Values estimated by a neural network for possibly hypothetical materials (not simulated directly)

We ran ML-DFT (r2SCAN) on the (0001) surface of Cs2 Cu3 F12 Hf1 (R3̄m) and found that its surface energy is 0.3 J/m².
We ran ML-r2SCAN with HSE06 band edges on Si incorporated on the B sublattice in B1 Ca1 N3 Sr2 (P4/mmm) (defect formation energy minimized over growth conditions) (remark: further charges may be stable) and found that its defect formation energy E^f for a mid-gap Fermi level is 2.6 eV.
We ran ML-DFT (r2SCAN) on a neutral Se vacancy in AgCuAl2Se4 (I-4) (Se-rich) and found that its energy of formation is 3.0 eV.
We ran ML-DFT-PBEsol on As3 Ir1 Ru6 (Cmmm) and found that its K0 is 257 GPa.